| crystal | space group | case | method | remark | result |
|---|---|---|---|---|---|
| single-layer SnSe/HfTe₂ interface | - | - | ML-r²SCAN+rVV10 with HSE06 band edges | this method failed a lab check | n-type SBH 1.44 eV |
| Ta8Tc | I4/mmm | - | ML-r²SCAN+rVV10 | - | G 69 GPa |
| LiSc₄Mn₅ | C2/m, No. 12 | (001) surface plane | ML-r2SCAN | - | surface energy per unit area 1.15 J/m2 |
| CsHoS2 | R-3m | - | ML-r²SCAN+rVV10 | - | hole effective mass mp* 0.93 m_0 |